Estimates for ideal, clean interfaces

| Crystal | Method | Work of separation [J/m2] |
|---|---|---|
| R-3m SrCN2 (11-20)/C2/c LaNbO4 (22-1) junction | ML-estimated r²SCAN+rVV10 | 0.93 |